Neural-network predictions for possibly hypothetical materials:

At the ML-r2SCAN+rVV10 level, Sb(0001) on ZrSiO4(100) (zircon structure) (remark: this method failed a lab check) shows a Young contact angle θY of 83 °.

According to ML-r2SCAN+rVV10, the B-terminated ReB2(0001) (rhenium diboride structure)–Ga(010) interface (remark: this method failed a lab check) has a Young contact angle θY of 73 °.

According to ML-r2SCAN+rVV10, the RhSi(001) (FeSi structure)–NiAl(110) interface (remark: this method failed a lab check) has a Young contact angle θY of 65 °.

At the ML-r2SCAN+rVV10 level, the Zr-terminated SrZrO3(101) (orthorhombic perovskite structure)–Pb(111) interface (remark: this method failed a lab check) shows a Young contact angle θY of 76 °.